# Properties predicted by machine learning for materials that may not exist

| Crystal | Symmetry | Case | Method | Remark | VBM depth below vacuum [eV] |
|---|---|---|---|---|---|
| Sn3SbF9 | No. 57 | (100) surface, from the bulk band edges | ML-HSE06 | - | 6.77 |
| Rb5InSn8 | R-3m | (11-23) surface, from the bulk band edges | ML-HSE06 | - | 3.07 |
| Cu2AlCr2S6 | C2/m | (11-1) surface, from the bulk band edges | ML-HSE06 | - | 6.23 |
| PdNb2O6 | No. 136 | (102) surface, from the bulk band edges | ML-r²SCAN+U | - | 6.73 |
| MgTa2S4 | Imm2 | (110) surface, from the bulk band edges | ML-HSE06 | - | 4.44 |
| ZrNb4O8 | No. 187 | (10-11) surface, from the bulk band edges | ML-HSE06 | - | 4.19 |
| CdCr3S4 | No. 31 | (100) surface, from the bulk band edges | ML-r²SCAN+rVV10 | - | 5.00 |
| Bi3SbS6 | No. 11 | (10-1) surface, from the bulk band edges | ML-HSE06 | - | 5.77 |
| MnAl2O4 | P4122 | (110) surface, from the bulk band edges | ML-r²SCAN+U | - | 5.00 |
| K2TiF6 | No. 164 | (0001) surface, from the bulk band edges | ML-r2SCAN | - | 8.61 |
| KRuTeO6 | No. 149 | (0001) surface, from the bulk band edges | ML-HSE06 | - | 5.37 |
| Al2GeS | No. 122 | (001) surface, from the bulk band edges | ML-HSE06 | - | 5.95 |
| Pt7GeO16 | No. 71 | (010) surface, from the bulk band edges | ML-HSE06 | - | 7.95 |
| CaZrO3 | R-3c | (11-20) surface, from the bulk band edges | ML-HSE06 | - | 7.26 |
| K8Sn3GeSe8 | No. 14 | (10-1) surface, from the bulk band edges | ML-r2SCAN | - | 3.66 |
| Ga35CrN36 | Cm | (221) surface, from the bulk band edges | ML-HSE06 | - | 5.88 |
| langasite-type Sr3Ga3NbSi2O14 | - | (10-10) surface, from the bulk band edges | ML-HSE06 | - | 8.15 |
| NaLaSe2 | No. 143 | (10-10) surface, from the bulk band edges | ML-r²SCAN+rVV10 | - | 4.98 |
| ScPS | No. 62 | (100) surface, from the bulk band edges | ML-r2SCAN | - | 4.73 |
| Rb2Ti2SnHg2S9 | No. 2 | (114) surface, from the bulk band edges | ML-r²SCAN+rVV10 | - | 5.94 |
| SrIn2O4 | No. 14 | (001) surface, from the bulk band edges | ML-r2SCAN | - | 5.83 |
| NaAm(CO3)2 | No. 26 | (120) surface, from the bulk band edges | ML-r2SCAN | - | 4.75 |
| BaLuCuSe3 | No. 63 | (011) surface, from the bulk band edges | ML-HSE06 | - | 5.64 |
| Sn | No. 223 | (111) surface, from the bulk band edges | ML-HSE06 | - | 4.87 |
| Pr2O2Se | No. 164 | (0001) surface, from the bulk band edges | ML-r2SCAN | 4f levels left out | 4.69 |
| Tl3W2F9 | No. 194 | (10-11) surface, from the bulk band edges | ML-r²SCAN+U+rVV10 | - | 5.24 |
| CaGeN2 | No. 19 | (110) surface, from the bulk band edges | ML-r2SCAN | - | 4.35 |
| γ-Mg2GeO4 | - | (111) surface, from the bulk band edges | ML-HSE06 | - | 6.09 |
| Zn3Re4O17 | P-3m1 | (01-12) surface, from the bulk band edges | ML-HSE06 | - | 9.35 |
| Ca2BeGe2O7 | No. 113 | (100) surface, from the bulk band edges | ML-r2SCAN | - | 7.19 |
| Li2MgSiTe4 | Pc | (210) surface, from the bulk band edges | ML-r2SCAN | - | 5.80 |
| Bi6IrO12 | R-3 | (0001) surface, from the bulk band edges | ML-HSE06 | - | 5.93 |